Estimates, from a fitted model

For each compound: ML-estimated fundamental gap [eV]; ML-estimated formation energy [eV/atom]; ML-estimated Debye θ [K]; ML-estimated coefficient of thermal conductivity [W m⁻¹ K⁻¹]; ML-estimated melting point [kelvins]
PtSi3O8: 3.0, -2.41, 460, 9.2, 1348
NiZnNa3B5S11: 2.3, -0.78, 320, 2.61, 1044
Cd2Pd2O7: 1.6, -0.76, 370, 5.5, 1298
Ru7Zr2Ba10O28: 0.56, -2.44, 350, 1.34, 1767
La0.37Ti1.63N0.66O2.28: 0.59, -2.97, 600, 3.09, 2185
triclinic NbGeBiO6 (P1, #1): 3.3, -2.12, 380, 1.66, 1383
K3YP2O8: 7.5, -2.94, 420, 1.81, 1589
VScSeO: 0.53, -2.19, 340, 3.42, 1897
H6Ge2S: 5.1, 0.01, 210, 4.39, 291
TeClO: 3.1, -0.89, 200, 1.52, 624
K2SiTe3: 1.8, -0.79, 140, 0.88, 854
Re2Yb5O12: 1.6, -3.03, 380, 3.21, 2128
Cd3Ge2K2S8 (P-1): 2.9, -0.88, 210, 1.04, 1083
SnGa6Te10: 1.1, -0.47, 190, 1.10, 996
Ge2Se0.95Te0.05S: 1.3, -0.30, 230, 1.03, 828
CrSr4P2I5: 1.2, -1.51, 170, 0.66, 1219